Surrogate-model predictions

Q: What does ML-HSE06 give for a magnesium dopant on a hafnium site paired with a beryllium interstitial defect (Mg_Hf–Be_i) in monoclinic ordered Hf0.5Zr0.5O2 (Pc, monoclinic) (chemically ordered alloy)?
A: The binding energy (positive if they attract) (Mg_Hf(0) + Be_i(+2) → Mg_Hf–Be_i(+2)) is 0.8 eV.

Q: What does estimated HSE06 give for B on C's site next to vanadium (V, which isn't a vacancy) on Si's site in 3C-SiC (F-43m)?
A: The binding energy (positive if they attract) (B_C(-1) + vanadium_Si(0) → B_C–vanadium_Si(-1)) is 0.09 eV.

Task: estimate the ML-HSE06 result for an arsenic dopant on a zinc site paired with a rhenium dopant on a zinc site (As_Zn–Re_Zn) in monoclinic IGZO (P2/m, monoclinic) (chemically ordered alloy) (remark: shallow levels aren't counted).
Answer: transition level above valence band (+3/+2) 2.26 eV

Q: What does surrogate HSE06 give for a beryllium dopant on a hafnium site paired with a tin dopant on a hafnium site (Be_Hf–Sn_Hf) in monoclinic hafnium oxide?
A: The binding energy (positive if they attract) (Be_Hf(+2) + Sn_Hf(0) → Be_Hf–Sn_Hf(+2)) is 0.38 eV.

Q: What does ML-predicted HSE06 give for a tin dopant on a magnesium site paired with a zirconium dopant on a magnesium site (Sn_Mg–Zr_Mg) in rock-salt magnesium oxide?
A: The binding energy (positive if they attract) (Sn_Mg(-1) + Zr_Mg(0) + e⁻ → Sn_Mg–Zr_Mg(-2)) is 1.05 eV.

Q: What does ML-estimated HSE06 give for selenium diffusing interstitially in rhombohedral alumina (R-3c, rhombohedral) (corundum, +2 charge state)?
A: The migration barrier is 2.49 eV.

Q: What does ML-predicted HSE06 give for Ge on C's site next to In on C's site in C (Fd-3m)?
A: The binding energy (positive if they attract) (Ge_C(0) + In_C(0) → Ge_C–In_C(0)) is -1.05 eV.

Q: What does ML-predicted HSE06 give for As on N's site next to C on N's site in wurtzite AlN (P63mc) (remark: shallow levels aren't counted)?
A: The transition level above valence band (+1/0) is 1.9 eV.

Q: What does surrogate HSE06 give for a selenium dopant on an oxygen site paired with a hydrogen interstitial defect (Se_O–H_i) in bixbyite indium oxide (remark: shallow levels aren't counted)?
A: The transition level above valence band (+7/+5) is 0.22 eV.

Task: estimate the ML-estimated HSE06 result for an yttrium dopant on a gallium site paired with the gallium self-interstitial (Y_Ga–Ga_i) in wurtzite gallium nitride.
Answer: binding energy (positive if they attract) (Y_Ga(0) + Ga_i(+3) → Y_Ga–Ga_i(+3)) 1 eV

Task: estimate the surrogate HSE06 result for Pt on Si's site next to vanadium (V, which isn't a vacancy) on Si's site in diamond cubic Si (Fd-3m).
Answer: binding energy (positive if they attract) (Fermi level at the conduction band's bottom) 1.01 eV

Q: What does estimated HSE06 give for an aluminum dopant on a boron site paired with an arsenic antisite on the boron site (Al_B–As_B) in zinc-blende boron arsenide?
A: The binding energy (positive if they attract) (Al_B(0) + As_B(+2) → Al_B–As_B(+2)) is 0.03 eV.

Q: What does ML-estimated HSE06 give for a niobium dopant on a silicon site paired with a silicon vacancy (Nb_Si–V_Si) in β-silicon nitride (P6_3/m, hexagonal)?
A: The binding energy (positive if they attract) (Nb_Si(+1) + v_Si(-2) → Nb_Si–v_Si(-1)) is 2.5 eV.

Task: estimate the ML-HSE06 result for fluorine diffusing interstitially in hexagonal zinc oxide (P6_3mc, hexagonal) (wurtzite, +1 charge state).
Answer: migration barrier 1.69 eV

Task: estimate the estimated r2SCAN result for V_Zr-mediated Fe_Zr diffusion in tetragonal zirconia (P4_2/nmc, tetragonal) (tetragonal, neutral).
Answer: migration barrier 3.21 eV

Q: What does ML-HSE06 give for Mo on Al's site next to interstitial Be in zinc-blende AlAs (F-43m)?
A: The binding energy (positive if they attract) (Mo_Al(+1) + Be_i(+2) → Mo_Al–Be_i(+3)) is -0.47 eV.